Estimates, from a fitted model

compound | ML-estimated lattice constant a [Å]
intermetallic La2Ga6Ni21 (Fm-3m) 7.27
P-3m1 SnS1.59Se0.41 3.723
P63/mmc Ba2Cd3Al 6.299
chromium platinum sulfide Cr2Pt3S2 (I213) 9.01
cerium chromium silicide CeCr2Si2 (P4/nmm) 4.029
scandium silver germanide ScAg2Ge (Fm-3m) 6.60
intermetallic GaRe2 (I4/mmm) 3.045
intermetallic Al1.83Ga1.17Ni2 (P-3m1) 4.046